Rough figures, taken from calculations and perturbed at random.

For largely disordered CaZr on amorphous HfO2 with 2 O/nm² between them (remark: a learned potential made the glass), the unrelaxed work of separation at the approximate DFT-r2SCAN level of theory is about 3.59 J/m².
The approximate DFT-r2SCAN data give the unrelaxed work of separation for the interface between largely disordered Zr3Cd and ZrO2, with 7 O/nm² at the interface (remark: a learned potential made the glass) as 3.3 J/m².
[approximate r2SCAN+rVV10] The unrelaxed work of separation for monolayer WSSe (S side down) on AuAl2(111) is about 0.2 J/m².
Checked the approximate r2SCAN+rVV10 unrelaxed work of separation for single-layer Sb2Te3 in contact with Mg(0001) and got 1.09 J/m².
For the unrelaxed work of separation of the interface between crystalline Al3Ti and HfSiO4 (remark: a learned potential made the glass), approximate DFT-r2SCAN yields 1.34 J/m².
In the approximate DFT-r2SCAN description of the interface between AlMo and ZrO2 (remark: a learned potential made the glass), the unrelaxed work of separation is 1.97 J/m².
According to approximate r2SCAN+rVV10, the unrelaxed work of separation for monolayer GeS on Au(110) equals about 1.10 J/m².
The unrelaxed work of separation obtained with approximate DFT-r2SCAN for the interface between Ag3Sr and SiO2 (remark: a learned potential made the glass) is 2.16 J/m².
The unrelaxed work of separation for single-layer InSe in contact with Ru(10-10) (remark: the sheet didn't stay whole), according to approximate r2SCAN+rVV10, is 3.7 J/m².
Estimated unrelaxed work of separation for crystalline Hf3TaN4 on amorphous HfO2 with 7 O/nm² between them (remark: a learned potential made the glass) (approximate DFT-r2SCAN): about 4.95 J/m².
Next is the interface between crystalline Ta3HfC4 and HfO2 (remark: a learned potential made the glass), where approximate DFT-r2SCAN puts the unrelaxed work of separation at about 1.9 J/m².
